Surrogate-model predictions

6H SiC(10-10) on I4/mmm Ba2PbO4(001) by estimated r2SCAN+rVV10 → separation work 1.47 J m-2
Rh(001) in contact with BaO-terminated BaTiO3(001) by estimated r2SCAN+rVV10 (remark: this method failed a lab check: a work of adhesion's change between two substrates) → ideal work of separation (W_sep) 0.89 J m-2
Co(0001) in contact with TeO2(101) by estimated r2SCAN+rVV10 (remark: this method failed a lab check: a work of adhesion's change between two substrates) → ideal work of separation (W_sep) 1.36 J m-2
tetragonal HfH2(101) grown on zinc-blende ZnTe(110) by estimated r2SCAN+rVV10 (remark: this method failed a lab check: work of separation) → separation work 0.88 J m-2
B20 PdGa(100) grown on tetragonal MoO2(001) by estimated r2SCAN+rVV10 → separation work 1.74 J m-2
L12 ThRh3(111) grown on tetragonal TeO2(100) by estimated r2SCAN+rVV10 (remark: this method failed a lab check: work of separation) → separation work 2.49 J m-2
cubic Fe3O4(111) grown on orthorhombic CaTi2O4(010) by estimated r2SCAN+rVV10 → separation work 2 J m-2
Pnma LaFeO3(100) on I-42m Ag2ZnSnS4(001) by estimated r2SCAN+rVV10 → separation work 0.69 J m-2
hexagonal Ru(10-10) grown on tetragonal Zr2Ni(101) by estimated r2SCAN+rVV10 → separation work 5 J m-2
rhombohedral Bi4Se3(0001) grown on cubic CoSi(100) by estimated r2SCAN+rVV10 → separation work 0.94 J m-2
hexagonal Ti(0001) grown on tetragonal CuInS2(103) by estimated r2SCAN+rVV10 (remark: this method failed a lab check: work of separation) → separation work 3.57 J m-2
bcc V(110) grown on monoclinic LaNbO4(22-1) by estimated r2SCAN+rVV10 (remark: this method failed a lab check: work of separation) → separation work 2.33 J m-2
hexagonal Ru(0001) grown on B2 TbMg(100) by estimated r2SCAN+rVV10 → separation work 3.72 J m-2
Pnma HfSi(210) on P63/mmc Ti2AlN(0001) by estimated r2SCAN+rVV10 → separation work 3.9 J m-2
cubic ScS(100) grown on C15 HfMo2(100) by estimated r2SCAN+rVV10 → separation work 2.72 J m-2
orthorhombic Ru4Si3(001) grown on cubic ZrIr3(100) by estimated r2SCAN+rVV10 → separation work 4.67 J m-2